A fitted model's guesses for real and hypothetical materials (not simulated directly)

According to ML-r2SCAN, MnIn15Pd4 [No. 119] has an interband ε2 (5 eV) of 4.04.
According to ML-r2SCAN, Zn3PtGa [No. 11] has an interband ε2 (5 eV) of 6.17.
At the ML-r2SCAN level, TiTa2C2 [C2/c] shows an interband ε2 (5 eV) of 10.2.
At the ML-r2SCAN level, Nb14AuHf [No. 65] shows an interband ε2 (5 eV) of 16.4.
According to ML-r2SCAN, In2Ga2Mg [No. 194] has an interband ε2 (5 eV) of 1.78.
At the ML-r2SCAN level, RhZn2Mg4 [No. 166] shows an interband ε2 (5 eV) of 3.54.
According to ML-r2SCAN, PtFe3Y2 [No. 166] has an interband ε2 (5 eV) of 7.41.
At the ML-r2SCAN level, In4BaF12 [No. 229] shows an interband ε2 (5 eV) of 0.424.